Estimated by a model fitted to DFT

theta-Al$_2$O$_3$, Li$_\text{Al}$-Se$_\text{O}$ complex / ML-predicted HSE06 hybrid DFT (remark: shallow levels aren't counted) / charge-state transition level (1+/2+) under the CBM 4.95 eV